Neural-network predictions

* amorphous tungsten-germanium-antimony-tellurium (11 at.% W, 4 at.% Ge, 5 at.% Sb and 80 at.% Te): ML-r2SCAN with HSE06's shift (remark: a learned potential made the glass; this method failed a lab check) estimated band gap energy by the Tauc method 0.7 eV
* amorphous germanium-tellurium-selenium (16 at.% Ge, 53 at.% Te and 31 at.% Se): ML-r2SCAN+rVV10 (remark: a learned potential made the glass) formation energy 0.0 eV per atom
* MgHgSn2As4 (I-4), Ag on Sn's site, in the growth that favours it most: ML-r2SCAN+rVV10 with HSE06 band edges (remark: further charges may be stable) formation energy with the Fermi level at midgap 2.1 eV
* rhombohedral Zr4Rh5Ir (#167): ML-r2SCAN electron-phonon resistivity at 300 K 48 μΩ-cm
* Li3SrP2 (C2/m): ML-HSE06 estimated band-gap energy 1.1 eV
* monoclinic Rb2CuAsO4 (#11): ML-HSE06 estimated band-gap energy 3.5 eV
* Hg2Se5 (Pnnm): ML-r2SCAN and r2SCAN+rVV10 static relative permittivity 20
* hexagonal La5Ge3S (10-10) (#193): ML-r2SCAN+rVV10 work function Φ 3.9 eV
* monoclinic Pd13Al5 (100) (#12): an ML model of the study of adsorption in HSE06+D4 (starting from r2SCAN's structures) ΔE_S* (HSE06+D4) -1.6 eV
* amorphous SiO2/HfO2 interface modified by an oxide layer of 75 at.% P and 25 at.% Ce on a cation basis: ML-r2SCAN (remark: a learned potential made the glass; this method failed a lab check; the HfO2 is largely crystalline) Vth change -0.64 V
* β-BiYO3/β-Al0.5In0.5GaO3 on β-Ga2O3(001): an ML model of a dielectric-dependent hybrid + spin-orbit coupling (remark: this method failed a lab check) valence-band edge of β-BiYO3 above that of β-Al0.5In0.5GaO3 1.0 eV
* NiAl(110)/AlF3(11−20) interface: ML-r2SCAN+rVV10 (remark: this method failed a lab check) reversible work per unit area to separate the interface into two free surfaces 0.3 J/m2